Estimates, from a fitted model

For each compound: ML-estimated average volume per atom [Å³ per atom]; ML-estimated bulk modulus K [GPa]; ML-estimated thermal conductivity k [W/(cm K)]; ML-estimated Debye temperature θ_D [K]; ML-estimated shear modulus [GPa]
KDyH₂N₂SO₉: 12.61, 32.0, 0.0120, 295, 14.5
Mg2MnGa2H12O12: 8.37, 64, 0.0255, 513, 33.7
Fe2(WO4)3: 15.66, 63, 0.0364, 321, 32.1
ZnH2C2IAs3 (P21/c): 20.6, 15.7, 0.0204, 176, 8.7
Hf₃Cd₃BaF₂₀: 14.06, 46.2, 0.0111, 261, 24.0
Ti5H7O2N5Mo: 8.25, 136, 0.054, 601, 80
CrGe₂O₅: 11.26, 126, 0.054, 536, 70
In₁₆Ag₂Hg₃S₂₈: 23.0, 65, 0.0135, 223, 21.6